Estimates, from a fitted model

# ML-estimated P-wave velocity [km·s⁻¹]; ML-estimated room-temperature thermal conductivity [W/m·K]; ML-estimated fusion temperature [kelvin]
Cu<sub>2.7</sub>Ag<sub>0.3</sub>SbSe<sub>4</sub>, 3.88 1.64 850
Mg<sub>2</sub>Si<sub>0.3783</sub>Sn<sub>0.6</sub>Ge<sub>0.0117</sub>Bi<sub>0.01</sub> (Fm-3m), 5.6 3.41 1200
OMo2, 6.3 17.6 1900
Yb<sub>3</sub>Bi<sub>2</sub> (P-3m1), 2.74 1.43 1700
Sr3Se, 3.24 6.2 1400
NdCoAl4, 6.1 5.2 1400
O7STeTi, 4.93 1.62 990
RbAl<sub>2</sub>Fe<sub>2</sub>, 4.36 7.7 1100
Mg<sub>2</sub>Ca<sub>2</sub>Si<sub>5</sub>O<sub>14</sub>, 8.1 4.95 1600
Ca2MgAs2, 5.1 2.17 1600
TiCdNi2Se2, 4.35 1.72 1200
KBiTaO (P4/nmm), 3.33 3.40 1400
CrAgTe<sub>2</sub>, 3.26 0.64 1100
Ta2S5, 3.64 2.99 1400
BaNi<sub>4</sub>Sn<sub>2</sub>Sb<sub>10</sub>, 4.18 11.5 1100
Ta<sub>2</sub>PtSe<sub>5</sub>, 2.98 2.92 1500
Li2Ga0.14Ge0.86Se3, 3.48 2.07 930
LaSnGe, 3.91 10.6 1400
Cu<sub>0.0592</sub>Zn<sub>0.6808</sub>Fe<sub>0.18</sub>Mg<sub>0.08</sub>Al<sub>1.99</sub>O<sub>4</sub>, 8.9 7.7 2000
Ta<sub>9</sub>Fe<sub>2</sub>Se<sub>6</sub> (P-62m), 3.91 2.54 1800
Cr6Ni9C7, 6.6 5.9 1500
K6Li3AlSb4, 3.33 1.02 970
Ni3B2Ge3O12, 7.4 5.6 1700
ZrSrSb, 4.19 7.6 2000
CdHo<sub>3</sub>Ni<sub>4</sub>O<sub>7</sub>Ti<sub>8</sub>, 6.0 2.80 1800
Ce2Mn3P7Au9, 3.65 2.28 1200
Mg<sub>9</sub>Fe<sub>2</sub>P<sub>8</sub>, 6.7 2.88 1600
Mn1.0496Hg0.0214Ag0.02Zn0.009Te (P63/mmc), 3.58 1.69 1300
Cs<sub>0.75</sub>Dy<sub>0.25</sub>, 1.59 2.83 430
AlCr<sub>2</sub>N, 7.4 11.6 1800
GaAs<sub>0.98</sub>Sb<sub>0.02</sub>, 4.95 23.4 1400
LiNdO<sub>2</sub>, 5.4 2.47 1900